# Machine-learning estimates for materials that may not exist (not simulated directly)

formula	symmetry	functional	estimated Eg [eV]
RhAu7 intermetallic	P2/c, #13	ML-r2SCAN	0.00